Estimates, from a fitted model

# ML-estimated energy gap [electron volts]
GaAs₀.₉₄P₀.₀₆: 1.46
BaNaLaSn₃O₉: 3.74
BaTa₂V₂S₁₁: 0.66
MnCdC3N2O5: 4.11
Sn3InSe4Cl (space group I4/mcm): 1.34
Ga₀.₁In₁.₉Se₃ (space group P6₁, No. 169): 1.89
Ge₂Se₃: 1.91
Ba₂BiRuS₆: 0.58
TmNdSe₃: 1.57
In₀.₉Pb₀.₁S: 1.46
Ta₀.₀₄Sb₁.₉₆O₅: 3.47
AlDy₂O₄I: 4.73
KSnPHO4F: 4.60
CoZnMo₃O₈ (space group P6₃mc, No. 186): 1.45
CaCu(SO₄)₂: 3.30
KBiS₁.₈₇Se₀.₁₃: 1.23